Estimates from a network trained on simulations for real and hypothetical materials (not calculations):

With ML-r2SCAN with hybrid band edges, we obtain for amorphous Ta2S5 on InGaP2 (remark: a learned potential made the glass; this method failed a lab check) a conduction band discontinuity ΔEc (positive if higher in Ta2S5) of 0.86 eV.
With ML-HSE06 hybrid DFT, we obtain for Sr7Mn2Zn7In14F49 [Fm-3m] an optical permittivity ε_opt of 2.99.
Calculations on the V/SiGe (110) metal-semiconductor junction with ML-r2SCAN meta-GGA yield an interfacial energy per unit area (γ_int) of 0.22 J m⁻².
With ML-r2SCAN meta-GGA, we obtain for Cs6Zn4Te7Se3 [R-3c, rhombohedral] an effective mass of electrons of 1.21 m_e.
Calculations on the O(i) defect in vanadyl molybdate (VMoO5) [P-1, triclinic] with ML-r2SCAN+rVV10 with HSE06 band edges (remark: further charges may be stable) yield a donor level (+1/0) above Ev of 1.19 eV.
Calculations on MgNi4Al8 [I4/mmm, tetragonal] with ML-DFT (PBEsol) yield a shear modulus of 78 GPa.
With ML-r2SCAN+U and HSE06, we obtain for Na2ZnGeO4 [P2/m, monoclinic] a low-frequency dielectric constant of 11.8.
Calculations on Sc2Ag3Al5 [Cmc21, orthorhombic] with ML-r2SCAN meta-GGA yield a bulk resistivity at room temperature of 35.4 uOhm cm.
With ML-r2SCAN+rVV10, we obtain for a film of body-centered cubic V (110) on trigonal CaSb2O6 (10-11) (remark: this method failed a lab check) a work of separation (WoS) of 4.42 J m⁻².
With ML-r2SCAN meta-GGA, we obtain for Sb2TaVBi4 [Pmmn] a ΔEf of 0.02 eV/atom.
With ML-r2SCAN+rVV10 with HSE06 band edges, we obtain for Al2O3 (01−12) (corundum structure) with a Pd (001) overlayer a φBn of 4.65 eV.
Calculations on the (10-10) surface of GePd3O8 [P3221] (from the bulk band edges) with ML-r2SCAN meta-GGA yield a valence band maximum below the vacuum level of 7.82 eV.